Machine-learning estimates, not calculations

When bcc Nb (110) on top of triclinic CaGe₂O₅ (100) is calculated with ML-estimated r²SCAN+rVV10 (remark: this method failed a lab check: work of separation), the work of separation per unit area is 2.58 J m⁻².